Machine-learning estimates, not calculations

alpha-quartz SiO2, Se on O's site next to interstitial K by ML-predicted HSE06 (remark: shallow levels aren't counted) -> ε(+1/-1) referenced to the valence band edge 6.15 eV
Y2O3 in Ia-3, interstitial As diffusion, bixbyite, charge +5 by surrogate r2SCAN -> kinetic barrier to long-range diffusion 2.17 eV
alpha-quartz GeO2 in P3121, 1NN complex of Ca at a site normally held by Ge with the Ti-on-Ge substitution by ML-HSE06 -> binding energy associated with Ca_Ge(+2) + Ti_Ge(0) → Ca_Ge–Ti_Ge(+2) 0.65 eV
4H-SiC, O_Si-Fe_i pair by surrogate HSE06 (remark: shallow levels aren't counted) -> energy of the +1/0 transition above the valence band top 1.71 eV
monoclinic HfO2, Ca at a site normally held by Hf with substitutional Ca on the Hf site as its nearest neighbour by estimated HSE06 -> charge-neutral pair binding energy 0.58 eV
bixbyite In2O3, missing In atom beside P replacing an O atom by ML-estimated HSE06 -> binding energy of the neutral pair 5.34 eV
β-Ga2O3, F_O-Nb_Ga pair by ML-HSE06 -> pair binding energy at total charge +2 -0.54 eV
baddeleyite (ZrO2), Sb substituting for Zr beside N replacing an O atom by ML-HSE06 -> reaction energy gain for N_O(-1) + Sb_Zr(+1) → N_O–Sb_Zr(0) 0.76 eV
α-GaN, 1NN complex of Cl on the N sublattice with H at an interstitial site by estimated HSE06 -> binding energy (Fermi level at the conduction band's bottom) 1.4 eV
Hf0.5Zr0.5O2 in hafnia's polar orthorhombic form, with Hf and Zr in alternate (001) planes, extra C atom between lattice sites and one Fe atom in an interstitial position side by side by ML-estimated HSE06 (remark: shallow levels aren't counted) -> 0/-1 transition level relative to the CBM (downward) 1.87 eV
ZB GaAs, Sc_Ga-Si_As pair by surrogate HSE06 -> binding energy (positive if they attract) (Fermi level at mid-gap) -0.11 eV
Al2O3, interstitial I, q = +1, θ-phase by surrogate r2SCAN -> hopping barrier for long-range diffusion 0.48 eV
diamond cubic Si in Fd-3m, Fe interstitial in the first coordination shell of an interstitial O atom by ML-estimated HSE06 (remark: shallow levels aren't counted) -> ε(+1/0) − E_V 0.75 eV
zinc-blende GaSb in F-43m, nearest-neighbour pair of the Si-on-Ga substitution and one C atom in place of a host Ga atom by estimated HSE06 (remark: shallow levels aren't counted) -> +2/0 thermodynamic level (from VBM) 0.39 eV
cubic diamond (C), 1NN complex of interstitial Na with the O_i defect by ML-HSE06 -> binding energy (Fermi level at the conduction band's bottom) 3.55 eV
2H-WS2, Ge on W's site next to Ti on W's site by estimated HSE06 -> binding energy for all-neutral constituents 0 eV